Estimates, from a fitted model

Columns: ML-estimated energy gap [eV]; ML-estimated volume per atom [Å³]; ML-estimated melting point [kelvin]; ML-estimated elastic modulus [gigapascals]
Sb1.95Bi0.05Se3 | 1.1 27 873 36.8
Ag3Bi3IrLa2S11 | 0.9 23 1235 63
BaAg2SiSe4 | 1.8 26 1191 41.1
GeKSe4Y | 2.2 28 1159 33.2
Ca5O14SbScSr5 | 5.0 14.8 2183 145
Na4N4Si19 | 1.2 17.2 1211 122
Rb3AgAs4Se8 | 1.7 30 728 24.5
HNdO6Ti2 | 3.5 11.2 1641 171